A fitted model's guesses for known or invented materials (not calculations):

Q: What does ML-r2SCAN+D3 give for amorphous Sb8Si5Te81Se6 (remark: a learned potential made the glass)?
A: The formation energy is 0.1 eV/atom.

Q: What does ML-r2SCAN+rVV10 with HSE06 band edges give for orthorhombic Ca<sub>2</sub>Ge (100) on tetragonal HfSiO<sub>4</sub> (110)?
A: The valence offset (film less substrate) is 6.0 eV.

Task: estimate the ML-DFT (r2SCAN) result for amorphous La<sub>0.81</sub>Sc<sub>0.19</sub>O<sub>1.5</sub> (remark: a learned potential made the glass).
Answer: static dielectric constant 26

Task: estimate the ML-DFT (r2SCAN) result for ZrPd3Si2 in P4/mmm.
Answer: estimated band gap 0.0 eV

Q: What does ML-r2SCAN+rVV10 give for MgZn<sub>2</sub>TePN<sub>5</sub> in P2<sub>1</sub>, no. 4?
A: The formation energy is -0.5 eV per atom.

Task: estimate the ML-DFT (r2SCAN) result for Ni<sub>2</sub>P in contact with c-BN (001).
Answer: interface energy 4.0 J/m²

Task: estimate the ML-DFT (r2SCAN) result for amorphous Al60H40 at 2.067 g/cm³ (remark: a learned potential made the glass).
Answer: static dielectric constant 13

Task: estimate the ML-DFT (r2SCAN) result for Li<sub>16</sub>Y<sub>2</sub>Zn<sub>4</sub>InN<sub>11</sub> in P-1, no. 2.
Answer: bulk modulus 98 GPa

Task: estimate the ML-r2SCAN+D4 result for an ordered Mg<sub>0.25</sub>Zn<sub>0.75</sub>O(10-10) slab in P6<sub>3</sub>mc, no. 186.
Answer: ionization potential 5.9 eV

Task: estimate the ML-hybrid DFT (HSE06) result for Ba2Ca(BO3)2 in R-3m.
Answer: electronic permittivity 3.1

Q: What does ML-r2SCAN with HSE06 band edges give for an O<sub>Sb</sub> center in RbKAgSb in P2<sub>1</sub>/m, no. 11 (in the growth that favours it most) (remark: further charges may be stable)?
A: The formation energy with Fermi level in mid gap is 2.2 eV.

Task: estimate the ML-DFT (r2SCAN) result for BaCe<sub>2</sub>MgO<sub>5</sub> in Cmcm, no. 63.
Answer: bulk modulus 112 GPa

Q: What does ML-DFT (r2SCAN) give for NaTa<sub>3</sub>O<sub>8</sub> in P1, no. 1 (remark: without LO-TO splitting)?
A: The highest zone-center phonon frequency is 952 cm⁻¹.

Q: What does ML-DFT (r2SCAN) give for a V<sub>C</sub>[0] center in SiC<sub>3</sub> in P4<sub>2</sub>/nmc, no. 137 (C-rich)?
A: The formation energy is 1.5 eV.

Task: estimate the ML model of a learned potential result for amorphous S52La48 oxynitride with 27% N.
Answer: density 4.9 g/cm³

Q: What does ML-DFT (r2SCAN) give for Sr<sub>3</sub>Mg<sub>3</sub>Ni<sub>2</sub>Ag in Immm, no. 71?
A: The plasma frequency is 3.5 eV.